Within ML-r2SCAN+rVV10, amorphous Ga<sub>21.5</sub>Si<sub>11.7</sub>Al<sub>4.5</sub>O<sub>62.3</sub> (remark: a learned potential made the glass) is found to have a ΔE<sub>form</sub> of -2.43 eV atom⁻¹.
amorphous Al<sub>17.3</sub>Hf<sub>8.1</sub>Zr<sub>8.1</sub>La<sub>3.3</sub>O<sub>63.2</sub> was studied in ML-r2SCAN+rVV10 (remark: a learned potential made the glass), where its ΔE<sub>form</sub> equals -3.51 eV atom⁻¹.
amorphous yttrium-selenium (21 at.% Y and 79 at.% Se) was studied in ML-r2SCAN+rVV10 (remark: a learned potential made the glass), where its ΔE<sub>form</sub> equals -0.72 eV atom⁻¹.
amorphous Sb26Ge18S38Se18 was studied in ML-r2SCAN+rVV10 (remark: a learned potential made the glass), where its ΔE<sub>form</sub> equals -0.18 eV atom⁻¹.